Estimates for ideal, clean interfaces

| Crystal | Method | Remark | Result |
|---|---|---|---|
| film of trigonal Ti₂O(10-10) on cubic Pd(100) | ML-estimated r2SCAN+rVV10 | - | ideal work of separation (W_sep) 5.43 J/m2 |
| film of cubic Na(110) on orthorhombic Co₂Si(101) | ML-estimated r2SCAN+rVV10 | - | ideal work of separation (W_sep) 1.57 J/m2 |
| film of cubic TiCoSb(110) on monoclinic SrBiO₃(10-1) | ML-estimated r2SCAN+rVV10 | - | ideal work of separation (W_sep) 3.53 J/m2 |
| film of orthorhombic Pd₇Se₄(110) on cubic BP(111)A | ML-estimated r2SCAN+rVV10 | this method failed a lab check: work of separation | ideal work of separation (W_sep) 2.57 J/m2 |
| Ta₃N₅(110) (pseudobrookite structure)/Be(0001) interface | ML-estimated r2SCAN+rVV10 | this method failed its lab check | separation work 1.56 J/m2 |
| Fm-3m Cu(100) on Pm-3m Pd3Sn(111) | ML-estimated r2SCAN+rVV10 | - | ideal work of separation (W_sep) 2.97 J/m2 |
| film of hexagonal BaAgP(0001) on tetragonal Pr₂O₂Te(103) | ML-estimated r2SCAN+rVV10 | - | ideal work of separation (W_sep) 0.5 J/m2 |
| TaN(110) (rock salt structure)/Ca(001) interface | ML-estimated r2SCAN+rVV10 | this method has passed no lab check, and failed one on pairs that react | separation work 2.86 J/m2 |
| film of cubic CoAl(110) on cubic PaIr₃(100) | ML-estimated r2SCAN+rVV10 | - | ideal work of separation (W_sep) 4.72 J/m2 |
| film of cubic NiSi₂(111) on trigonal MgI₂(0001) | ML-estimated r2SCAN+rVV10 | this method failed a lab check: work of separation | ideal work of separation (W_sep) 0.28 J/m2 |
| film of TaN(11-20) (P-62m) on rhombohedral Ni₃Se₂(10-11) | ML-estimated r2SCAN+rVV10 | - | ideal work of separation (W_sep) 1.04 J/m2 |
| film of cubic Nb₃Ge(100) on rhombohedral Ni₃C(11-23) | ML-estimated r2SCAN+rVV10 | - | ideal work of separation (W_sep) 4.33 J/m2 |
| film of hexagonal Ho(0001) on cubic NiSi₂(110) | ML-estimated r2SCAN+rVV10 | - | ideal work of separation (W_sep) 3.48 J/m2 |
| film of cubic Ta(110) on orthorhombic PtGe₂(110) | ML-estimated r2SCAN+rVV10 | - | ideal work of separation (W_sep) 3.3 J/m2 |
| film of rhombohedral MoS₂(0001) on orthorhombic Si₂N₂O(100) | ML-estimated r2SCAN+rVV10 | - | ideal work of separation (W_sep) 0.33 J/m2 |
| Im-3m Li(110) on Pm-3m Ba3SnO(111) | ML-estimated r2SCAN+rVV10 | - | ideal work of separation (W_sep) 1.11 J/m2 |